# Learned estimates of DFT results (not calculations)

[ML-r2SCAN+rVV10] C16H14N2O3S in R32: hole mass = 9.4 m_e
[ML-r2SCAN+U] CrP2 in P-4b2: mean linear thermal expansion at 300 K = 7.3 ppm/K
[ML-r²SCAN] LaTiO3 in Pnma: bulk modulus = 171 GPa
[ML-r²SCAN] a-SiO2/a-HfO2 (oxide layer: 50% Gd + 50% La) (remark: a learned potential made the glass; this method failed a lab check; the HfO2 is largely crystalline): threshold shift = -0.561 V
[ML-r²SCAN] Ir3Ag on amorphous HfO2 (remark: a learned potential made the glass): unrelaxed work of separation = 1.22 J/m²
[ML-r²SCAN] Sc2WO6 in P2_12_12_1: electronic permittivity = 4.81
[ML-r2SCAN+U] SrGe2VO7 in Pccn: mean electron mass = 14.0 m_e
[ML-r2SCAN+rVV10 with HSE06 band edges] ruthenium monosilicide (110)/silicon (100), lattice match 2: valence offset (film less substrate) = 0.28 eV
[ML-r²SCAN] Nd3Ru2Ge2 in Pbcm (remark: 4f levels left out): predicted band gap = 0.00 eV
[ML-r²SCAN] BaCaMo2O8 in I-4m2: predicted band gap = 4.29 eV
[ML-r2SCAN+rVV10] GaBi8Te8MoPt2 in P3m1: bulk modulus = 42.0 GPa
[ML-r2SCAN+U+rVV10] Cu2TcCl6 in R-3: mean electron mass = 3.0 m_e
[ML-r²SCAN] YNi2RhGa4 in R-3m: predicted band gap = 0.00 eV
[ML-r2SCAN with HSE06 band edges] Li2CdGeS4 in Pmn2_1, V_Li defect, in the growth that favours it most (remark: further charges may be stable): formation energy with Fermi level in mid gap = 0.56 eV
[ML-r2SCAN on a learned potential's paths] Ag2TeS3 in Cc, Ag migration by the vacancy mechanism, charge: 1, path: the easiest: migration barrier = 0.33 eV
[an ML model of a dielectric-dependent hybrid+SOC] Ba0.5Sr0.5TiO3–potassium tantalate heterointerface, pseudomorphic on Sr0.5Pb0.5HfO3(001) (remark: this method failed a lab check): electron barrier from the first layer into the second = 0.15 eV
[ML-r2SCAN+rVV10 with HSE06 band edges] aluminum (111)–yttrium oxide (110) interface: electron barrier = 1.51 eV
[ML-r2SCAN+rVV10] Al4SnTe7 in Pmn21: energy of formation = -0.48 eV/atom
[ML-r2SCAN+U+rVV10] (041) Mg2InAlO5 surface in Cmcm: ionization energy = 5.93 eV
[ML-r²SCAN] Ti7MnAu12C4 in Pmmn: energy of formation = -0.50 eV/atom
[ML-r²SCAN] amorphous Ta0.65Hf0.33Ti0.02O2.33 (remark: a learned potential made the glass): static dielectric constant = 18.3
[ML-r2SCAN+rVV10 with HSE06 band edges] Pt2SnS6 in C2/m, Th_Pt defect (remark: further charges may be stable): transition level above valence band (0/-1) = 2.02 eV
[ML-r2SCAN+rVV10] (021) Te3O3 surface in Cm: surface energy = 0.33 J/m2
[ML-r2SCAN with HSE06's shift] amorphous Si0.46K0.42Mg0.12O1.25 (remark: a learned potential made the glass; this method failed a lab check): predicted Tauc gap = 5.50 eV